Surrogate-model predictions

{"formula": "baddeleyite-type HfO2", "case": "complex formed by Hf-site Al and interstitial N", "xc": "ML-predicted hybrid DFT (HSE06)", "binding energy of the complex for Al_Hf^{-1} + N_i^{+3} -> (Al_Hf–N_i)^{+2} (energy released on pairing) [eV]": 2.76}